Rough figures, taken from calculations and perturbed at random.

Checked the approximate HSE06 with spin–orbit coupling Ev(GaAs₀.₅₆₂₅Sb₀.₄₃₇₅) - Ev(InP) for a GaAs₁₋ₓSbₓ (x = 0.4375)/InP heterostructure, (001) orientation, at the in-plane lattice constant of InP and got 0.72 eV.
At the approximate r2SCAN+rVV10 level, the work of adhesion W_adh for rigid separation for ML GaSe on an Ir(111) electrode is about 1.08 J/m2.
For the ideal work of separation for a two-layer Cu₃Se₂O₆Cl₂ slab, the approximate r2SCAN+rVV10 value is about 0.6 J/m2.
If approximate r2SCAN meta-GGA is used for Pd diffusing interstitially in SrTiO₃ (strontium titanate) (I4/mcm, No. 140, tetragonal, doubly positive), the resulting migration barrier in all three dimensions is 3.27 eV.
